I4/mmm NbGa3(101) on F-43m CuI(110)
functional: ML-r²SCAN+rVV10
remark: this method failed a lab check
W_sep: 1.16 J/m2

Co2MnGa(111) on AlP(100), fit 4
functional: ML-r²SCAN+rVV10
remark: this method failed a lab check
W_sep: 3.61 J/m2

NbRu(101) on Hf2S(10-12)
functional: ML-r²SCAN+rVV10
remark: this method failed a lab check
W_sep: 4.07 J/m2

MgCl2(0001) on Dy(0001), fit 3
functional: ML-r²SCAN+rVV10
remark: this method failed a lab check
W_sep: 0.49 J/m2

CdBr2(0001) [4H polytype] on GaS(0001)
functional: ML-r²SCAN+rVV10
remark: this method failed a lab check
W_sep: 0.19 J/m2

PrMg2(111) on RbLaSe2(10-11)
functional: ML-r²SCAN+rVV10
remark: this method failed a lab check
W_sep: 0.77 J/m2

SrMg2Sb2(10-11) on CrN(100)
functional: ML-r²SCAN+rVV10
remark: this method failed a lab check
W_sep: 0.95 J/m2

W2B(211) on AlInAs2(112) [zincblende (110)]
functional: ML-r²SCAN+rVV10
remark: this method failed a lab check
W_sep: 2.30 J/m2

I-42d CuAlS2(110) on I4/mmm ZrH2(101), fit 4
functional: ML-r²SCAN+rVV10
remark: this method failed a lab check
W_sep: 1.21 J/m2

CoSi2(111) on Ca4Bi2O(001)
functional: ML-r²SCAN+rVV10
remark: this method failed a lab check
W_sep: 1.07 J/m2

NdSb(100) on CdGeAs2(100)
functional: ML-r²SCAN+rVV10
remark: this method failed a lab check
W_sep: 0.81 J/m2

BeF2(10-11) on cubic La2O3(110)
functional: ML-r²SCAN+rVV10
remark: this method failed a lab check
W_sep: 1.27 J/m2